Estimates for ideal, clean interfaces

When orthorhombic Co₂Si(001) on a hexagonal CuS(0001) substrate is calculated with ML-predicted r²SCAN+rVV10, the ideal work of separation is 2.21 J m-2.
We ran ML-predicted r²SCAN+rVV10 on hexagonal WB₂(0001) on a rhombohedral Ba₃As₂O₈(0001) substrate (remark: this method failed a lab check: work of separation) and found that its ideal work of separation is 0.5 J m-2.
When cubic TbAs(100) on a cubic Co(111) substrate is calculated with ML-predicted r²SCAN+rVV10, the ideal work of separation is 2.45 J m-2.
When tetragonal ZnSnP₂(110) on an InSe(0001) [P6₃/mmc] substrate is calculated with ML-predicted r²SCAN+rVV10, the ideal work of separation is 0.2 J m-2.
We ran ML-predicted r²SCAN+rVV10 on cubic Co(111) on a rhombohedral BaTiF₆(101̄0) substrate (remark: this method failed a lab check: work of separation) and found that its ideal work of separation is 0.32 J m-2.
We ran ML-predicted r²SCAN+rVV10 on Pm-3m ScPd3(111) on P63/mmc Ru(0001) and found that its ideal work of separation is 3.99 J m-2.
When Fm-3m Th(100) on I4/mmm Pt2Si(101) is calculated with ML-predicted r²SCAN+rVV10, the ideal work of separation is 3.72 J m-2.
When I4/mmm MoSi2(101) on P63/mmc Co(10-10) is calculated with ML-predicted r²SCAN+rVV10, the ideal work of separation is 4.09 J m-2.
We ran ML-predicted r²SCAN+rVV10 on Fd-3m LaRh2(110) on P6/mmm TaB2(10-11) and found that its ideal work of separation is 3.3 J m-2.
When tetragonal TaP(001) on an orthorhombic Bi₂SiO₅(100) substrate is calculated with ML-predicted r²SCAN+rVV10 (remark: this method failed a lab check: work of separation), the ideal work of separation is 3.65 J m-2.
When tetragonal ZrO₂(100) on a tetragonal Sr₃SiO₅(100) substrate is calculated with ML-predicted r²SCAN+rVV10, the ideal work of separation is 1.71 J m-2.
We ran ML-predicted r²SCAN+rVV10 on tetragonal CuAlSe₂(110) on a tetragonal SrMoO₄(112) substrate and found that its ideal work of separation is 0.61 J m-2.
We ran ML-predicted r²SCAN+rVV10 on tetragonal BaNb₄O₆(100) on a cubic Ir(100) substrate and found that its ideal work of separation is 4.47 J m-2.
We ran ML-predicted r²SCAN+rVV10 on hexagonal Ru(101̄1) on a tetragonal NbIr(101) substrate and found that its ideal work of separation is 5.67 J m-2.
We ran ML-predicted r²SCAN+rVV10 on trigonal Ti₂O(011̄1) on a cubic CoAl₂O₄(100) substrate (remark: this method failed a lab check: work of separation) and found that its ideal work of separation is 3.17 J m-2.
When hexagonal RhTe(101̄0) on a cubic Y₂C₃(110) substrate is calculated with ML-predicted r²SCAN+rVV10, the ideal work of separation is 2.24 J m-2.
When cubic ErSb(100) on a hexagonal BeO(101̄0) substrate is calculated with ML-predicted r²SCAN+rVV10 (remark: this method failed a lab check: work of separation), the ideal work of separation is 0.93 J m-2.
We ran ML-predicted r²SCAN+rVV10 on hexagonal ScTe(101̄0) on a monoclinic Ni₃Sn₄(201̄) substrate and found that its ideal work of separation is 1.16 J m-2.
When tetragonal YSi₂(001) on a cubic KCl(100) substrate is calculated with ML-predicted r²SCAN+rVV10 (remark: this method failed a lab check: work of separation), the ideal work of separation is 0.27 J m-2.
When hexagonal Nb₄AlC₃(0001) on a cubic ScRh₃(100) substrate is calculated with ML-predicted r²SCAN+rVV10, the ideal work of separation is 5.76 J m-2.
When the LiF(110)–Ir(111) interface is calculated with ML-predicted r²SCAN+rVV10 (remark: this method failed a lab check: a work of adhesion's change between two substrates), the ideal work of separation is 0.63 J m-2.
We ran ML-predicted r²SCAN+rVV10 on R-3c AlF3(0001) on R-3m RbNdSe2(10-14) and found that its ideal work of separation is 0.68 J m-2.
When hexagonal TaB₂(101̄1) on a cubic HfMo₂(110) substrate is calculated with ML-predicted r²SCAN+rVV10, the ideal work of separation is 4.41 J m-2.
When cubic Ti₃AlN(100) on a rhombohedral B₁₃C₂(0001) substrate is calculated with ML-predicted r²SCAN+rVV10, the ideal work of separation is 3.97 J m-2.
We ran ML-predicted r²SCAN+rVV10 on tetragonal NbTe₄(110) on a cubic ScNi₂(110) substrate and found that its ideal work of separation is 2.62 J m-2.
We ran ML-predicted r²SCAN+rVV10 on cubic Ni₃Ge(100) on a tetragonal InBi(001) substrate and found that its ideal work of separation is 1.89 J m-2.
When the Sr-ended SrZrO₃(101)–CoAl(110) interface is calculated with ML-predicted r²SCAN+rVV10 (remark: this method failed a lab check: a work of adhesion's change between two substrates), the ideal work of separation is 1.24 J m-2.
We ran ML-predicted r²SCAN+rVV10 on cubic YB₆(111) on a trigonal Ba₅Ta₄O₁₅(0001) substrate (remark: this method failed a lab check: work of separation) and found that its ideal work of separation is 0.93 J m-2.
We ran ML-predicted r²SCAN+rVV10 on the Mo-ended Mo₂B(001)–CuAu(101) interface (remark: this method has passed no lab check, and failed one on pairs that react) and found that its ideal work of separation is 3.83 J m-2.
We ran ML-predicted r²SCAN+rVV10 on cubic Al(100) on a cubic LaMg₃(100) substrate and found that its ideal work of separation is 1.82 J m-2.
When hexagonal Ti(0001) on an orthorhombic Ni₃B(010) substrate is calculated with ML-predicted r²SCAN+rVV10, the ideal work of separation is 5.86 J m-2.
We ran ML-predicted r²SCAN+rVV10 on tetragonal Ta₂Si(112) on a monoclinic TaAs₂(101̄) substrate and found that its ideal work of separation is 2.9 J m-2.